Estimates, from a fitted model

Table. ML-estimated bandgap [eV].
Bi$_2$Br$_2$O$_{11}$S | 3.9
AgCrO$_6$P$_2$ | 2.6
K3CeGa6Te10S2 | 1.3
monoclinic Al$_{0.9}$Ga$_{0.1}$P$_3$N$_3$Br$_3$I$_6$ (P2$_1$/m) | 2.4
DyO$_5$Ru | 0.9
Ba$_3$FeMnO$_8$Rh | 1.3
Li4CoSbO6 | 2.4
CrSe$_5$Sr$_2$ | 0.9